ML-HSE06 predicts that Eu on Ba's site in BaAlF5 (P21/c) (remark: further charges may be stable) has a (+1/0) level relative to the valence band maximum of 4.2 eV.

ML-HSE06 predicts that the point defect Ca_i in monoclinic Mg3CaO4 (Cm) (remark: further charges may be stable) has a (+1/0) level relative to the valence band maximum of 4.8 eV.

ML-r2SCAN with HSE06 band edges predicts that the point defect W_V in orthorhombic VCu2RbS4 (Ama2) (at the allowed chemical potentials that minimize its formation energy) (remark: further charges may be stable) has a defect formation energy with EF halfway between the VBM and CBM of 0.4 eV.

ML-r2SCAN predicts that tetragonal Zn5CuNi4 (P4/mmm) has an intrinsic resistivity at 300 K of 5 uOhm cm.